Estimates for ideal, clean interfaces

Compound; Functional; Remark; Work of separation [J/m²]
C15 YRh2(111)/C15 NdMg2(111) interface; ML-estimated r²SCAN+rVV10; -; 2.92
tetragonal WSi2(101)/hcp Os(0001) interface; ML-estimated r²SCAN+rVV10; -; 4.58
Sn(100)/Ga2O3(11−20) (corundum type) stack; ML-estimated r²SCAN+rVV10; this method failed a lab check: a work of adhesion's change between two substrates; 0.59
cubic LaPb3(110)/orthorhombic ScAlN2(010) [wurtzite (10-10)] interface; ML-estimated r²SCAN+rVV10; this method failed a lab check: work of separation; 1.64
P4/mmm CuAu(101) on P-421c Pd4S(100); ML-estimated r²SCAN+rVV10; -; 2.91
I4/mcm W5Si3(100) on P63/mmc Os(0001); ML-estimated r²SCAN+rVV10; -; 3.61
L12 HfIr3(100)/rhombohedral Bi(0001) interface; ML-estimated r²SCAN+rVV10; -; 2.72
α2-Ti3Al(0001)/cubic TmAu(111) interface; ML-estimated r²SCAN+rVV10; -; 2.88